A fitted model's guesses (not simulated directly)

Formula	Symmetry	Case	Method	Lattice thermal conductivity without isotope scattering [W/(m K)]
Li4Al3Ge3O12I	P-43n	at 300 K	ML-DFT (r2SCAN)	6.0